Neural-network predictions for materials that may not exist.

When Ag4 Br8 Cs1 Na2 Rb1 (space group P2/m) is calculated with ML-r2SCAN+rVV10, the electron effective mass is 0.36 m0.

When Sb8H8Se3O21 (space group P-1) is calculated with ML-DFT-r2SCAN, the electron effective mass is 2.03 m0.

When lanthanum fluorosulfide (LaSF) (space group P6₃/mmc) is calculated with ML-DFT-r2SCAN, the electron effective mass is 0.64 m0.

We ran ML-DFT-r2SCAN on K3Na3Sr12Br2O20 (space group P21/c) and found that its electron effective mass is 1.15 m0.

When Tl5Hg2Br3F6 (space group Cm) is calculated with ML-r2SCAN+rVV10, the electron effective mass is 0.85 m0.

When As1 Ba1 Br1 Sr1 (space group R3m) is calculated with ML-r2SCAN+rVV10, the electron effective mass is 0.45 m0.

We ran ML-r2SCAN+rVV10 on RbAgInCl6 (space group C2) and found that its electron effective mass is 13.7 m0.

When K3GaO3 (space group C2/m) is calculated with ML-DFT-r2SCAN, the electron effective mass is 0.43 m0.

When Cs1 Rb1 S2 (space group P3m1) is calculated with ML-r2SCAN+rVV10, the electron effective mass is 0.55 m0.

We ran ML-HSE06 with spin-orbit coupling where it matters, over all directions on As1 Ca2 O12 Te2 Y1 (space group I4₁/a) and found that its electron effective mass is 0.59 m0.

When I4 K2 Se1 (space group I4/mmm) is calculated with ML-r2SCAN+rVV10, the electron effective mass is 0.49 m0.

When O6 Ra2 Rh1 Ru1 (space group C2/m) is calculated with ML-r2SCAN+U, the electron effective mass is 5.9 m0.

We ran ML-DFT-r2SCAN on Cr2 Np1 O10 Zn2 (space group C2/m) and found that its electron effective mass is 5.5 m0.

When LaMgCoS4 (space group P-1) is calculated with ML-r2SCAN+rVV10, the electron effective mass is 1.49 m0.

When Cr1 Gd2 O6 (space group Ibam) is calculated with ML-DFT-r2SCAN, the electron effective mass is 5.8 m0.

When Ca2 Co3 Cr4 F38 Ra6 (space group I4/mmm) is calculated with ML-r2SCAN+U, the electron effective mass is 32 m0.